Machine-learning estimates, not calculations

With ML-predicted r²SCAN+rVV10, we obtain for Cu3VS4(110) (P-43m) on SrTiO3(110) (Pm-3m) an ideal work of separation (W_sep) of 0.85 J m⁻². With ML-predicted r²SCAN+rVV10, we obtain for P63/mmc Cd(0001) on Fd-3m YPt2(110) an ideal work of separation (W_sep) of 2.34 J m⁻². Calculations on Pd(111)/LaAlO3(10−14) (rhombohedral perovskite type) with ML-predicted r²SCAN+rVV10 (remark: this method failed a lab check: a work of adhesion's change between two substrates) yield a separation work of 1.35 J m⁻². Calculations on TaN(10-10) (P-6m2) on BaSnO3(110) (Pm-3m) with ML-predicted r²SCAN+rVV10 (remark: this method failed a lab check: work of separation) yield an ideal work of separation (W_sep) of 1.92 J m⁻². Calculations on Al2O3(100) (C2/m) on AlInP2(001) (P-4m2) [zincblende (100)] with ML-predicted r²SCAN+rVV10 yield an ideal work of separation (W_sep) of 0.5 J m⁻². Calculations on TaO2(110) (P4_2/mnm) on CuI(11-20) (P6_3mc) with ML-predicted r²SCAN+rVV10 (remark: this method failed a lab check: work of separation) yield an ideal work of separation (W_sep) of 0.46 J m⁻². Calculations on Be(0001) on La-ended La2SiO5(010) (X1 oxyorthosilicate structure) with ML-predicted r²SCAN+rVV10 (remark: this method failed a lab check: a work of adhesion's change between two substrates) yield a separation work of 0.89 J m⁻². Calculations on CuPd(110)/ThO2(110) (fluorite type) with ML-predicted r²SCAN+rVV10 (remark: this method failed a lab check: a work of adhesion's change between two substrates) yield a separation work of 1.41 J m⁻².